Estimates, from a fitted model

Columns: ML-estimated forbidden gap [eV]; ML-estimated volume per atom [Å³]; ML-estimated enthalpy of formation from the elements [eV/atom]; ML-estimated bulk modulus [gigapascals]; ML-estimated Debye temperature [K]
Ag4HfS4 | 1.77 21.4 -0.64 48 170
VCd0.2Zn1.8N3 | 2.04 11.84 -0.50 140 490
Na2.94Cs0.06Sb | 1.08 29.9 -0.52 21 250
Sr1.6Ba0.4ZrMnO6 | 2.30 12.78 -3.12 150 530
B4Ho2NiS10 | 1.83 17.12 -1.07 70 350
C4Cl2CuS2 | 2.13 18.67 0.05 15 210
BiLaO8V2 | 2.62 13.95 -2.55 100 330
Hg0.3Zn0.7Te | 1.15 29.4 -0.45 47 190
CaSn0.94Ge0.06N2 | 2.34 13.43 -0.66 130 480
B3P | 2.90 10.00 -0.35 160 1100
LaBiO3 | 2.70 16.50 -2.50 74 260
R3 BaGa1.9Al0.1GeSe6 | 2.33 26.8 -1.01 37 210
Ce5O6Se2 | 2.15 18.53 -3.52 100 330
Ca3Al1.9In0.1P4 | 1.97 22.4 -1.14 61 400
I-4 ZnAg2Sn0.9Ge0.1S4 | 2.01 22.6 -0.49 55 230
Na0.65Cu0.35In5S8 | 1.88 22.8 -0.77 60 250
FeOSeSr | 1.53 20.4 -1.86 61 280
C4F6O4W | 2.31 13.66 -1.43 12 210
K2O12Te3Zr | 3.09 14.69 -1.81 71 360
Pnn2 CrK2O6Ti | 2.10 15.32 -2.38 38 340
LaNaO2 | 5.24 15.98 -2.96 78 380
Tl2Zn3O6 | 1.98 13.12 -1.28 140 300
LiO6PtTe | 2.47 11.36 -1.17 90 380
SnTe3Tl2 | 0.34 33.1 -0.29 19 120